ML-r2SCAN+rVV10 shifted to the HSE06 gap gives ordered Cs0.5K0.5AgI2 in P2/m, monoclinic an optical birefringence at 589 nm of 0.037. ML-r2SCAN+rVV10 predicts that N3H9SCl in C2/c, monoclinic has an estimated direct-gap volume deformation potential aV of -1.97 eV. ML-r2SCAN+U predicts that the (131) surface of Li6Hf2Co3OF18 in C2/m has an estimated surface band gap of 3.23 eV. ML-r2SCAN shifted to the HSE06 gap gives NaLiY2S4 in Imma a refractive index for 589 nm light polarised parallel to the c-axis of 2.36. ML-r²SCAN gives NbCo2AlGa4 in Pmmm an elastic stiffness C44 of 84.9 GPa. ML-r²SCAN gives Cu3B5O9 in P2_12_12_1, orthorhombic a volume of 8.92 Å3/atom. ML-r2SCAN+rVV10 shifted to the HSE06 gap predicts that BiAsS4 in P222, orthorhombic has an estimated E_onset − Eg of 0.158 eV. ML-r2SCAN with HSE06 band edges gives a Ru vacancy in RuAl2 in P2_1/c, monoclinic (remark: further charges may be stable) an acceptor level (0/-1) below Ec of 0.35 eV. ML-r²SCAN predicts that RbHf4C5 in P-6m2 has a volumetric mass density of 9.7 g/cm³. ML-HSE predicts that a neutral O vacancy in TiSi3O8 in P3121 has a vacancy-induced Δμ_tot of -0.009 Bohr magnetons. ML-r²SCAN predicts that a (331)-oriented surface of Th2BiReS6 in Fm-3m, cubic has a direction-averaged surface stress (tensile positive) of 0.73 N/m. ML-r²SCAN gives PdAuMg in P-62m, hexagonal an ε″(633 nm) of 12.3. ML-HSE gives In3SnBr5 in P2_12_12_1, orthorhombic an estimated direct band gap with SOC of 2.62 eV. ML-r²SCAN gives V6CoS in Pm-3, cubic a bare intraband plasma frequency ħω_p of 2.73 eV. ML-r2SCAN+rVV10 gives Pt3Sn(111) deposited on HfN(110) (rock salt structure) an interface spacing of 2.23 angstrom. ML-r²SCAN predicts that MgRh3Ir in Pm-3m, cubic has a vibrational free energy at 100 K of 28.7 meV per atom.